We used a machine-learned model to estimate what the named method would give for every value below; these are not calculations or measurements. Some random noise has been added.

Property: segregation energy (final minus initial energy as the dopant leaves the semiconductor interior for the best interface site); system: the Pd₂Si (Fe2P type)/Ge(111) heterointerface hosting C on the Ge sublattice (remark: an idealized interface); surrogate r²SCAN value: about -0.7 eV.
Going by surrogate HSE, the Eb for neutral defects (positive if bound) for Zr incorporated on the Si sublattice complexed with F incorporated on the Ge sublattice (Zr_Si–F_Ge) in zinc-blende GeSi (alloy with ordered site occupancy) should be 2.7 eV.
Property: relaxed interfacial work of separation; system: Ir(001)/ZrO₂(1̄11) (baddeleyite structure) with 9.0e14 O atoms per square centimetre between film and substrate (remark: not checked against measurements); surrogate r²SCAN value: 1.0 J/m2.
For a system consisting of one Mn atom in an interstitial position bound to the dopant-decorated vacancy Sn4V in diamond cubic Si (Fd-3m), the surrogate HSE sequential binding energy (energy with which the preformed neutral cluster holds one further neutral interstitial) is 1.9 eV.
The predicted binding energy of the complex (positive if bound) for neutral pair from neutral constituents for Fe on Si's site next to interstitial Pt in diamond cubic Si (Fd-3m), using surrogate HSE, is about 1.4 eV.
With exchange and correlation described by surrogate HSE, the pair binding energy for neutral pair from neutral constituents (isolated defects minus complex) for Sr on Ge's site next to interstitial Zr in diamond-cubic Ge (Fd-3m) is about 2.3 eV.
Note that the surrogate HSE binding energy (neutral pair from neutral constituents, > 0 is attractive) for an interstitial Co atom adjacent to an interstitial Zn atom in cassiterite (SnO₂) is -0.8 eV.
The value we adopt for the surrogate HSE binding energy (positive if they attract) (between neutral defects) of a B_i-Ti_Sn pair in tetragonal SnO is about -0.1 eV.
The surrogate HSE prediction for the complex binding energy (neutral pair from neutral constituents, positive means attraction) of Zr_Si–Ag_Si in diamond cubic silicon (Fd-3m, no. 227) is about 1.5 eV.
Modelling a substitutional bismuth impurity at the lanthanum site next to a substitutional silicon impurity at the oxygen site in A-La2O3 with surrogate HSE, one finds that the pairing energy (neutral defects, energy cost of separating the pair) is 3.8 eV.
According to surrogate HSE, the association energy (positive means attraction) for neutral pair from neutral constituents for the H_i–H_F complex in fluorite CaF2 equals 5.46 eV.
